Learned estimates of DFT results for possibly hypothetical materials (not simulated directly)

| formula | space group | case | theory | result |
|---|---|---|---|---|
| In2P2O7 | P21/c | - | ML-DFT-r2SCAN | electronic permittivity by r2SCAN 3.20 |
| La2Cu2O5 | P42/m | (110) surface | ML-DFT-r2SCAN | surface energy 1.06 J/m² |